Q: What does ML-DFT (r2SCAN) give for Ti$_{2}$V$_{5}$FeOsRu (C2/m)?
A: The B$_{0}$ is 199 GPa.

Q: What does ML-r2SCAN+rVV10 give for Ag$_{2}$PdS$_{3}$ (I$\bar{4}$m2)?
A: The B$_{0}$ is 74 GPa.

Task: estimate the ML-r2SCAN+rVV10 result for SrCaFe$_{4}$I$_{6}$Br$_{6}$ (P4mm).
Answer: B$_{0}$ 18 GPa

Q: What does ML-DFT (r2SCAN) give for La$_{2}$InN (Cmcm)?
A: The B$_{0}$ is 67 GPa.

Q: What does ML-r2SCAN+U+rVV10 give for Cr2FeCo2CuF12 (P21)?
A: The B$_{0}$ is 90 GPa.

Task: estimate the ML-r2SCAN+rVV10 result for Na$_{2}$Te (P6$_{3}$/mmc).
Answer: B$_{0}$ 22 GPa

Task: estimate the ML-DFT (r2SCAN) result for La4SiIn3 (I4/mmm).
Answer: B$_{0}$ 52 GPa

Q: What does ML-DFT (r2SCAN) give for FePt$_{2}$Ge$_{2}$As (Pnma)?
A: The B$_{0}$ is 137 GPa.

Task: estimate the ML-DFT (PBEsol) result for Rh$_{3}$Co$_{4}$Ga (P4/mmm).
Answer: B$_{0}$ 229 GPa

Task: estimate the ML-DFT (r2SCAN) result for Mn$_{2}$Zn$_{4}$GeSi (P3m1).
Answer: B$_{0}$ 90 GPa

Q: What does ML-DFT (r2SCAN) give for Y3C2 (P-3m1)?
A: The B$_{0}$ is 63 GPa.

Q: What does ML-DFT (r2SCAN) give for Sc$_{2}$MgAg (P4/mmm)?
A: The B$_{0}$ is 64 GPa.

Task: estimate the ML-DFT (r2SCAN) result for MnSiV$_{2}$Ni$_{2}$ (Immm).
Answer: B$_{0}$ 167 GPa

Task: estimate the ML-DFT (r2SCAN) result for BaCu$_{5}$GaP$_{2}$ (P4/mmm).
Answer: B$_{0}$ 82 GPa

Q: What does ML-DFT (r2SCAN) give for Pd$_{20}$Ag$_{3}$Se$_{6}$ (Fm$\bar{3}$m)?
A: The B$_{0}$ is 137 GPa.

Q: What does ML-DFT (r2SCAN) give for Rh3In3Ga (R-3m)?
A: The B$_{0}$ is 141 GPa.